Surrogate-model predictions

Task: estimate the ML-predicted r2SCAN+rVV10 result for Ti6O(0001) deposited on PtIn2(110).
Answer: work of separation 3.28 J/m²

Task: estimate the ML-predicted r2SCAN+rVV10 result for Fm-3m Ir(110) on P42/nmc HfO2(001) (remark: this method failed a lab check: work of separation).
Answer: work of separation 1.74 J/m²

Q: What does ML-predicted r2SCAN+rVV10 give for Sr(0001) deposited on Tb(10-10)?
A: The work of separation is 1.16 J/m².

Task: estimate the ML-predicted r2SCAN+rVV10 result for LaCuO3(10-14) deposited on cubic GaN(110) (remark: this method failed a lab check: work of separation).
Answer: work of separation 2.31 J/m²

Q: What does ML-predicted r2SCAN+rVV10 give for ZrIr3(100) deposited on RbN3(001) (remark: this method failed a lab check: work of separation)?
A: The work of separation is 1.3 J/m².

Task: estimate the ML-predicted r2SCAN+rVV10 result for Ge(100) deposited on ScF3(110).
Answer: work of separation 0.49 J/m²

Q: What does ML-predicted r2SCAN+rVV10 give for Fd-3m LiGa(100) on I41md NbAs(001)?
A: The work of separation is 2.76 J/m².

Q: What does ML-predicted r2SCAN+rVV10 give for Ni2B(101) deposited on Nd(0001)?
A: The work of separation is 3.61 J/m².

Task: estimate the ML-predicted r2SCAN+rVV10 result for Fm-3m ThN(100) on I4/mcm Ta2B(001).
Answer: work of separation 2.77 J/m²

Task: estimate the ML-predicted r2SCAN+rVV10 result for Cmcm TiSi2(021) on P4/mmm FeNi(100).
Answer: work of separation 3.78 J/m²

Task: estimate the ML-predicted r2SCAN+rVV10 result for Cmcm VB(010) on Pnma Ru2Si(010).
Answer: work of separation 5.43 J/m²

Q: What does ML-predicted r2SCAN+rVV10 give for Ir2P(111) deposited on K3Sb(0001) (remark: this method failed a lab check: work of separation)?
A: The work of separation is 1.08 J/m².

Q: What does ML-predicted r2SCAN+rVV10 give for Hf5Al3N(10-10) deposited on CaGeN2(001) (remark: this method failed a lab check: work of separation)?
A: The work of separation is 2.62 J/m².

Q: What does ML-predicted r2SCAN+rVV10 give for Tc(10-10) deposited on Cr5B3(001)?
A: The work of separation is 5.92 J/m².

Task: estimate the ML-predicted r2SCAN+rVV10 result for LaOCl(001) deposited on MgMoN2(10-12).
Answer: work of separation 0.81 J/m²

Task: estimate the ML-predicted r2SCAN+rVV10 result for LaSn3(111) deposited on TaAs2(20-1).
Answer: work of separation 1.6 J/m²